However they are worded, all statements below give machine-learned estimates of the named method's results, not calculations or measurements. Some random noise has been added.

Our ML-r2SCAN estimate of the segregation energy (minimum dopant energy over interface sites minus its energy within the semiconductor) for the O interstitial at the interface between MoNi3 (relaxed from COD 1522820) and Si(110) (remark: an idealized interface) is -0.7 eV.
In ML-r2SCAN, the interfacial dopant segregation energy associated with an interstitial Sc atom at the junction of NbGe2 (CrSi2 type) and Si(110) (remark: an idealized interface) is -2.7 eV.
The ML-r2SCAN prediction for the bulk-to-interface segregation energy of a single Nb interstitial where amorphous Lu2O3 meets Ge(001) (remark: an idealized interface; a learned potential made the glass) is -4.73 eV.
Question: For Zn at an interstitial site at the junction of Y5Ge3 and Ge(111) (remark: an idealized interface), what is the segregation energy (final minus initial energy as the dopant leaves the semiconductor interior for the best interface site) in ML-r2SCAN? Answer: -3.0 eV.
Based on ML-r2SCAN, the segregation energy (negative when the best interface site is more stable than a site inside the semiconductor) for the amorphous Sc0.8Y0.2O1.5/Si(001) heterointerface hosting one Ru atom in an interstitial position (remark: an idealized interface; a learned potential made the glass) is estimated at -0.46 eV.
Result for C at an interstitial site at the interface that Si(001) forms with YSb (remark: an idealized interface), ML-r2SCAN level, segregation energy (energy change on moving the dopant from inside the semiconductor to its most stable interface site): -2.6 eV.
Next is Ga on a host lattice site located at the Si(110)/PtGe2 boundary (remark: an idealized interface), where ML-r2SCAN puts the segregation energy at about -1.1 eV.
Our ML-r2SCAN estimate of the segregation energy (final minus initial energy as the dopant leaves the semiconductor interior for the best interface site) for a substitutional Al atom in the interfacial region of Sc2Pt/Si(001) (remark: an idealized interface) is about -1.5 eV.
System: an interstitial Hf atom at the ScRh3 (relaxed from COD 2310176)/Si(110) interface (remark: an idealized interface); functional: ML-r2SCAN; segregation energy per atom (most stable interface position minus a position inside the semiconductor): -4.0 eV.
For the Co interstitial at the interface of amorphous TaYO4 on Si(001) (remark: an idealized interface; a learned potential made the glass), the segregation energy (negative when the best interface site is more stable than a site inside the semiconductor) expected from ML-r2SCAN is about -0.3 eV.
